Machine-learning estimates, not calculations

Calculations on a Fe (110)/Ni$_2$B (211) stack with surrogate r²SCAN+rVV10 yield a work of separation of 4.74 J/m².
Calculations on a Nb$_5$Te$_4$ (100)/Rh (110) stack with surrogate r²SCAN+rVV10 yield a work of separation of 1.76 J/m².